# Properties predicted by machine learning for real and hypothetical materials (not first-principles results)

YIn₃ on AlP(001) by ML-r2SCAN -> specific interface energy γi 0.46 J/m²
monoclinic HoHS(010) (P2₁/c, No. 14), from the bulk band edges by ML-r2SCAN (remark: 4f levels left out) -> ionization potential (IP) 6.00 eV